Estimates for ideal, clean interfaces

## film of Fm-3m TiN (100) on R32 Ni3S2 (10-11)
surrogate r2SCAN+rVV10 results
work of separation: 1.3 J/m²

## film of Fm-3m NaCl (110) on Fm-3m LiF (100)
surrogate r2SCAN+rVV10 results
work of separation: 0.3 J/m²

## film of Ibam V6Si5 (010) on Pm-3m Cu3Au (100)
surrogate r2SCAN+rVV10 results
work of separation: 3.56 J/m²

## Fm-3m Al(111) on I-42d AgAlTe2(101)
surrogate r2SCAN+rVV10 results
remark: this method failed a lab check: work of separation
work of separation: 0.81 J/m²

## film of Cmcm TiSi2 (001) on I4_1/amd MoB (001)
surrogate r2SCAN+rVV10 results
work of separation: 3.43 J/m²

## film of F-43m CuI (111)B on P-3m1 CaZn2As2 (0001)
surrogate r2SCAN+rVV10 results
work of separation: 0.53 J/m²

## film of Fm-3m CoSi2 (110) on Fm-3m Pt (100)
surrogate r2SCAN+rVV10 results
work of separation: 4.86 J/m²

## Fm-3m Cs2SnCl6(110) on Fm-3m PbS(111)
surrogate r2SCAN+rVV10 results
work of separation: 0.15 J/m²

## film of Fm-3m Pd (100) on P4/mbm RbAlF4 (001)
surrogate r2SCAN+rVV10 results
remark: this method failed a lab check: work of separation
work of separation: 0.17 J/m²

## film of Pm-3n V3Si (100) on P6/mmm ScB2 (10-11)
surrogate r2SCAN+rVV10 results
work of separation: 4.32 J/m²

## film of Im-3m Nb (100) on P6_3/m Nb3S4 (11-20)
surrogate r2SCAN+rVV10 results
work of separation: 2.66 J/m²

## film of Cmcm Zr3AlN (001) on P6_3/mcm Hf5Al3N (10-11)
surrogate r2SCAN+rVV10 results
work of separation: 3.1 J/m²

## Fddd TiSi2(001) on Immm V3B4(112)
surrogate r2SCAN+rVV10 results
work of separation: 3.9 J/m²

## Fm-3m Ir(110) on Ibam SiS2(100)
surrogate r2SCAN+rVV10 results
remark: this method failed a lab check: work of separation
work of separation: 1.09 J/m²

## film of P2/c InNbO4 (010) on P-3m1 MgI2 (0001)
surrogate r2SCAN+rVV10 results
work of separation: 0.31 J/m²

## film of I-4 Cu2ZnSnS4 (100) on Cmcm InPO4 (011)
surrogate r2SCAN+rVV10 results
work of separation: 1.13 J/m²

## film of Pm-3m YPt3 (110) on Im-3m Fe (100)
surrogate r2SCAN+rVV10 results
work of separation: 3.99 J/m²

## film of Cmcm ZrSi2 (021) on Pnma PdSi (011)
surrogate r2SCAN+rVV10 results
work of separation: 2.09 J/m²

## film of I4/mmm TiGa3 (101) on P6_3/mmc La (0001)
surrogate r2SCAN+rVV10 results
work of separation: 2.75 J/m²

## film of P6_3/mmc Ta2AlC (0001) on I4/mmm Pa (110)
surrogate r2SCAN+rVV10 results
work of separation: 4.67 J/m²

## film of Be (0001) on LiTaO3 (11−20)
surrogate r2SCAN+rVV10 results
remark: this method failed a lab check: a work of adhesion's change between two substrates
work of separation: 1.28 J/m²

## P213 CoSi(100) on F-43m ScAuSn(100)
surrogate r2SCAN+rVV10 results
remark: this method failed a lab check: work of separation
work of separation: 2.67 J/m²

## film of Pnma PtSi (100) on Cmcm CaSO4 (100)
surrogate r2SCAN+rVV10 results
remark: this method failed a lab check: work of separation
work of separation: 0.73 J/m²

## P4/mmm PdHg(110) on I4/mcm CoSn2(101)
surrogate r2SCAN+rVV10 results
work of separation: 1.79 J/m²

## film of P6/mmm TiB2 (0001) on Pm-3m SrHg (100)
surrogate r2SCAN+rVV10 results
work of separation: 2.75 J/m²

## film of P4/mmm TiAlN2 (110) [rock salt (100)] on I4/mmm NbGa3 (001)
surrogate r2SCAN+rVV10 results
work of separation: 1.74 J/m²

## film of Im-3m Mo (110) on P6_3/mmc MoSe2 (0001)
surrogate r2SCAN+rVV10 results
remark: this method failed a lab check: work of separation
work of separation: 1.48 J/m²

## film of P-42_1m BaS3 (101) on I4/mmm Bi2O2Te (101)
surrogate r2SCAN+rVV10 results
work of separation: 0.51 J/m²

## film of Fm-3m Mg2Si (110) on R-3m RbLaO2 (10-14)
surrogate r2SCAN+rVV10 results
work of separation: 0.77 J/m²

## film of Fd-3m YIr2 (111) on I4/mcm V5Si3 (101)
surrogate r2SCAN+rVV10 results
work of separation: 4.41 J/m²

## Sr(111) on Ta-ended TaB2(0001) (aluminium diboride structure)
surrogate r2SCAN+rVV10 results
remark: this method has passed no lab check, and failed one on pairs that react
work of separation: 1.99 J/m²

## film of P6_3/mmc Ti (0001) on P-6m2 MoC (11-20)
surrogate r2SCAN+rVV10 results
work of separation: 6.08 J/m²